Compound	Symmetry	Theory	Lightness (L*)
monoclinic YRe₂Ni₃Ir₈Pt₂	#12	ML-DFT (r2SCAN)	85.0
orthorhombic Y₃Sc₃In₃Pt₈Au₃	#46	ML-DFT (r2SCAN)	77.0
tetragonal Ca₄Y	#87	ML-DFT (r2SCAN)	85.0
orthorhombic SrCu₅Al₇	#44	ML-DFT (r2SCAN)	84.0
cubic HfCuRhGa	#216	ML-DFT (r2SCAN)	69.9
cubic ZnNbRh₆	#225	ML-DFT (r2SCAN)	85.6
orthorhombic Ta₅Ag₁₂W₄	#59	ML-DFT (r2SCAN)	80.7
orthorhombic Cu₂Au₄Ge	#65	ML-DFT (r2SCAN)	84.6
Mn2GaAl3	P-3m1	ML-DFT (r2SCAN)	78.0
tetragonal SrAg₃Si	#129	ML-DFT (r2SCAN)	82.7
tetragonal LaNb₄O₆	#123	ML-DFT (r2SCAN)	71.7
CrRh2Pt6	P42/mnm	ML-DFT (r2SCAN)	87.9